# Estimates from a network trained on simulations for real and hypothetical materials (not first-principles results)

With ML-HSE06 hybrid DFT, we obtain for Ba2SrHf2S7(100) [I4/mmm] (from the bulk band edges) a valence band maximum below the vacuum level of 5.39 eV.

Calculations on SrMnF4(100) [I4/mcm] (from the bulk band edges) with ML-r²SCAN+U yield a valence band maximum below the vacuum level of 6.50 eV.

Calculations on the (100) surface of Ag3Co2F7 [C2] (from the bulk band edges) with ML-HSE06 hybrid DFT yield a valence band maximum below the vacuum level of 6.89 eV.

Calculations on In2ZnO4(311) [C2/m] (from the bulk band edges) with ML-HSE06 hybrid DFT yield a valence band maximum below the vacuum level of 7.14 eV.

With ML-HSE06 hybrid DFT, we obtain for the (001) surface of LaSbS3 [P21/m] (from the bulk band edges) a valence band maximum below the vacuum level of 5.48 eV.

Calculations on C4H18B2P2(010) [P21/c] (from the bulk band edges) with ML-r2SCAN meta-GGA yield a valence band maximum below the vacuum level of 6.64 eV.

Calculations on the (100) surface of Ba2MgB2S6 [C2/m] (from the bulk band edges) with ML-r2SCAN meta-GGA yield a valence band maximum below the vacuum level of 5.01 eV.

With ML-HSE06 hybrid DFT, we obtain for stannite-type Ag2ZnSnS4(101) (from the bulk band edges) a valence band maximum below the vacuum level of 6.28 eV.

With ML-HSE06 hybrid DFT, we obtain for the (411) surface of Sr5Sb3F [I4/mcm] (from the bulk band edges) a valence band maximum below the vacuum level of 2.86 eV.

With ML-r²SCAN+rVV10, we obtain for Cs2Pb2Se3(110) [P213] (from the bulk band edges) a valence band maximum below the vacuum level of 4.05 eV.

Calculations on W2Sb2O11(01-15) [R32] (from the bulk band edges) with ML-r2SCAN meta-GGA yield a valence band maximum below the vacuum level of 9.20 eV.

Calculations on the (10-12) surface of BaAgSb [P63/mmc] (from the bulk band edges) with ML-HSE06 hybrid DFT yield a valence band maximum below the vacuum level of 3.22 eV.

With ML-HSE06 hybrid DFT, we obtain for BaO(321) [Pm-3m] (from the bulk band edges) a valence band maximum below the vacuum level of 3.53 eV.

With ML-r²SCAN+U, we obtain for the (001) surface of CaTi3O8 [C2/m] (from the bulk band edges) a valence band maximum below the vacuum level of 5.83 eV.

Calculations on C8H8MnN4O2S2(001) [P21/c] (from the bulk band edges) with ML-r²SCAN+rVV10 yield a valence band maximum below the vacuum level of 5.08 eV.

With ML-HSE06 hybrid DFT, we obtain for the (001) surface of (NH4)2TaF7 [P21/c] (from the bulk band edges) a valence band maximum below the vacuum level of 9.90 eV.

With ML-r2SCAN meta-GGA, we obtain for the (110) surface of FeP2 [Pnnm] (from the bulk band edges) a valence band maximum below the vacuum level of 5.75 eV.

Calculations on Pr2O2Se(10-10) [P-3m1] (from the bulk band edges) with ML-HSE06 hybrid DFT (remark: 4f levels left out) yield a valence band maximum below the vacuum level of 5.99 eV.

Calculations on the (10-1) surface of Sm6In6AsIrO24 [P-1] (from the bulk band edges) with ML-r2SCAN meta-GGA (remark: 4f levels left out) yield a valence band maximum below the vacuum level of 5.15 eV.

Calculations on alpha-NaFeO2-type KBiS2(0001) (from the bulk band edges) with ML-r²SCAN+rVV10 yield a valence band maximum below the vacuum level of 2.42 eV.

With ML-r2SCAN meta-GGA, we obtain for the (1-22) surface of PrMoO4Br [P-1] (from the bulk band edges) (remark: 4f levels left out) a valence band maximum below the vacuum level of 7.29 eV.

Calculations on K2MgH2F2(110) [I4/mmm] (from the bulk band edges) with ML-HSE06 hybrid DFT yield a valence band maximum below the vacuum level of 5.35 eV.

With ML-HSE06 hybrid DFT, we obtain for Rb2Na2SiO4(11-1) [P-1] (from the bulk band edges) a valence band maximum below the vacuum level of 3.95 eV.

With ML-HSE06 hybrid DFT, we obtain for C3H5NO(001) [P21/c] (from the bulk band edges) a valence band maximum below the vacuum level of 6.51 eV.